ML-r²SCAN+rVV10 predicts that ScZr5MnTe2 (Amm2) has a shear modulus of 51 GPa.